# Properties predicted by machine learning for materials that may not exist (not simulated directly)

The (001) surface of Fe4Ni15Ge (space group P4/mmm) was studied in ML-r2SCAN, where its surface energy equals 2.2 J m-2.
Within ML-r2SCAN+rVV10, a-Sn32Ge23Se45 (remark: a learned potential made the glass) is found to have a mass per unit volume of 5.3 g/cm³.
Within ML-r2SCAN+rVV10 with HSE06 band edges, P41212 SiO2(100) on Pnma Nd2S3(100) (remark: 4f levels left out) is found to have a hole barrier from SiO2 into Nd2S3 of -2.7 eV.
Bi2MnTiO6 (space group Pm) was studied in ML-r2SCAN+U, where its hole eff. mass equals 5 mₑ.
Within ML-r2SCAN, a dilute W solute in Ru (space group Fm-3m) is found to have a solution energy E_sol (elemental solute reference) of -0.4 eV.
Within ML-r2SCAN, NaSc3V2Sn2O15 (space group P21212) (remark: without LO-TO splitting) is found to have a highest optical phonon frequency at Γ of 946 1/cm.
Within an ML model of the study of adsorption in HSE06 (starting from r2SCAN's structures), the (103) face of Cs2SnAs2O6 (space group P-1) is found to have a carbon adsorption energy calculated with the HSE06 hybrid functional of 4.7 eV.
Within ML-PBEsol, V2Zn2CoNi9 (space group Imm2) is found to have an electron-phonon resistivity at 300 K of 37 μΩ·cm.